These calculated values have been blurred a little, so none is exact

beta-Ga2O3 [C2/m], Al on Ga's site next to Zn on Ga's site by approximate HSE06 → complex binding energy for (Al$_\text{Ga}$-Zn$_\text{Ga}$)$^{-1}$ formed from Al$_\text{Ga}^{0}$ + Zn$_\text{Ga}^{-1}$ (energy cost of separating the pair) 0.22 eV
HfO2 [Pca21], La on Hf's site next to Si on Hf's site by approximate HSE06 (remark: the host may rearrange around La_Hf–Si_Hf(+1)) → E(0/+1) - E$_{VBM}$ 0.75 eV
alpha-Al2O3 [R-3c], La on Al's site next to interstitial Cu by approximate HSE06 → complex binding energy for (La$_\text{Al}$-Cu$_\text{i}$)$^{+3}$ formed from La$_\text{Al}^{0}$ + Cu$_\text{i}^{+3}$ (energy cost of separating the pair) 0.55 eV
α-quartz silicon dioxide, silicon-site magnesium paired with silicon-site carbon by approximate HSE06 (remark: C_Si–Mg_Si can rearrange into a lower defect) → complex binding energy for (C$_\text{Si}$-Mg$_\text{Si}$)$^{-1}$ formed from C$_\text{Si}^{0}$ + Mg$_\text{Si}^{-1}$ (energy cost of separating the pair) 1.04 eV
Y2O3 [Ia-3], Ni migration by the interstitial mechanism, bixbyite, charge +2, unpaired electrons: 2 by approximate r²SCAN → migration barrier in all three dimensions 1.07 eV
wurtzite AlN [P63mc], B on Al's site next to Ca on Al's site by approximate HSE06 → E(0/+1) - E$_{VBM}$ 0.74 eV
zinc-blende gallium(III) arsenide, calcium–vacancy pair moving on the gallium sublattice, charge state -4 by approximate HSE06 (remark: The guest and the vacancy have formal charges of one sign, so they may repel, and be kept together only by the definition; The r2SCAN search in 216 sites also met a path whose top is at only about 1.9 eV; The lowest form's or the saddle's largest moves, in the smaller cell and then in HSE06, add up to over 0.8 Å, so HSE06's value is less sure) → migration barrier in all three dimensions 1.72 eV
orthorhombic disilicon dinitride oxide (Si$_2$N$_2$O) [No. 36], missing nitrogen atom paired with silicon-site aluminum by approximate HSE06 (remark: Al_Si–v_N(+2) can rearrange into a lower defect; Al_Si–v_N can rearrange into a lower defect; v_N(+3) can rearrange into a lower defect; v_N can rearrange into a lower defect) → complex binding energy for Fermi energy at the valence band edge (energy cost of separating the pair) 2.49 eV
monoclinic ZrO2 [P21/c], Nb on Zr's site next to a vacancy of Zr by approximate HSE06 (remark: the host may rearrange around Nb_Zr–v_Zr(+1); the host may rearrange around v_Zr(0); v_Zr can rearrange into a lower defect) → complex binding energy for (Nb$_\text{Zr}$-V$_\text{Zr}$)$^{+1}$ formed from Nb$_\text{Zr}^{+1}$ + V$_\text{Zr}^{0}$ (energy cost of separating the pair) 0.09 eV
4H-carborundum [No. 186], missing carbon atom paired with carbon-site phosphorus by approximate HSE06 → complex binding energy for (P$_\text{C}$-V$_\text{C}$)$^{+2}$ formed from P$_\text{C}^{+1}$ + V$_\text{C}^{+1}$ (energy cost of separating the pair) -0.15 eV
wurtzite GaN [P63mc], Be on Ga's site next to Fe on Ga's site by approximate HSE06 → complex binding energy for Fermi energy at the conduction band edge (energy cost of separating the pair) -0.51 eV
zinc-blende cadmium(II) telluride, interstitial arsenic diffusion, charge state -1 by approximate HSE06 → migration barrier in all three dimensions 0.74 eV